1. MoB2S6 (space group Cmce), (001) surface: ML-r2SCAN+U+rVV10 surface formation energy 0.14 J m-2
2. monoclinic Ag2Fr2Ga2O8Sr (space group C2/m): ML-r2SCAN+U compression modulus 48.2 GPa
3. monoclinic palladium scandium aluminum telluride PdScAlTe5 (space group P2/m): ML-r2SCAN+rVV10 modulus of rigidity (G) 15.7 GPa
4. amorphous Sb19As8S73: ML-r2SCAN+D3 (remark: a learned potential made the glass) predicted E_g (without band tails) 1.59 eV